A fitted model's guesses for known or invented materials.

ML-r2SCAN+rVV10 with HSE06 band edges run on trigonal Pr2O3(0001)/monoclinic Y2MoO6(010) heterojunction, lattice match 2 (remark: 4f levels left out) finished: conduction band offset (Pr2O3 relative to Y2MoO6) = 2.2 eV
ML-r2SCAN with HSE06 band edges run on Ce2O2(SeO4) (space group C2/c), O interstitial (O(i)), growth conditions most conducive to defect formation (remark: further charges may be stable) finished: E_f(q = -1, E_F = E_VBM) = 4.0 eV
ML-DFT-r2SCAN run on UPt (space group I213) finished: mean acoustic wave velocity = 1.6 km/s
ML-r2SCAN+rVV10 shifted to the HSE06 gap run on Ag2Mn3Br8 (space group C2/m) finished: photon energy at which the direct absorption coefficient reaches 1 μm⁻¹ = 4.2 eV
ML-DFT-r2SCAN run on Mn3Ni4Ag6Bi6 (space group Cm) finished: reflectivity (650 nm) = 57 %
ML-DFT-r2SCAN run on ScTaNi2Au4 (space group Pmm2) finished: N(E_F) with SOC = 0.47 per eV per atom
ML-r2SCAN+U run on Cd2MnSbO6 (space group P21/m) finished: T_Debye = 481 K
ML-DFT-r2SCAN run on Ba3W2O9 (space group R-3c) finished: VB1–VB2 splitting = 0.01 eV